amorphous Sb20Si18Se20S42 was studied in ML-hybrid DFT (HSE06) (remark: a learned potential made the glass), where its estimated energy gap excluding band tails equals 2.63 eV.

Within ML-hybrid DFT (HSE06), melt-quenched amorphous Si0.43Al0.42Sc0.15O1.71 (remark: a learned potential made the glass) is found to have an estimated E_gap (incl. tail states) of 5.60 eV.

melt-quenched amorphous Ga0.59As0.27Sb0.14 was studied in ML-hybrid DFT (HSE06) (remark: a learned potential made the glass), where its estimated energy gap excluding band tails equals 1.73 eV.

Within ML-DFT (r2SCAN), melt-quenched amorphous Sc0.54Ge0.38Ti0.08O1.73 (remark: a learned potential made the glass) is found to have an estimated E_gap (incl. tail states) of 3.62 eV.